{"compound": "TiO(CO₃)", "space_group": "Pnma", "method": "ML-r²SCAN+rVV10", "effective mass of electrons [m₀]": 3}
{"compound": "Sb₃Ti in contact with a-ZrO₂", "method": "ML-r²SCAN", "remark": "a learned potential made the glass; this method failed a lab check", "metal gate effective work function [eV]": 4.3}
{"compound": "VAg₄", "space_group": "I4/m", "method": "ML-GGA-PBEsol", "room-temperature resistivity [μΩ·cm]": 22}
{"compound": "Hf₄Ti₃₅Al₂₁GeN₉", "space_group": "R3m", "system": "neutral v_Al center, Al-rich regime", "method": "ML-r²SCAN", "defect formation energy [eV]": 2.2}
{"compound": "MgAu/4H-SiC(0001̄) contact", "method": "ML-r²SCAN with HSE06 band edges", "remark": "this method failed a lab check", "barrier height Φ_Bn [eV]": 2.0}
{"compound": "Rb₃TlAt₄F₈", "space_group": "C2/c", "method": "ML-r²SCAN", "m_h* [m₀]": 2.2}
{"compound": "columbite-type zinc metavanadate", "system": "neutral Va_O center, O-rich regime", "method": "ML-r²SCAN+U", "defect formation energy [eV]": 2.9}
{"compound": "Sn₃Te₂Se", "space_group": "Immm", "method": "ML-r²SCAN+rVV10", "shear modulus of elasticity [GPa]": 31}